Values estimated by a neural network for possibly hypothetical materials (not first-principles results):

Ba2PaAmO6 in R-3m / ML-DFT-r2SCAN (remark: without LO-TO splitting) / maximum zone-center phonon frequency (no LO-TO splitting) 692 cm-1
RuAl2O6 in Pbcn, #60 / ML-r²SCAN+U (remark: without LO-TO splitting) / maximum zone-center phonon frequency (no LO-TO splitting) 829 cm-1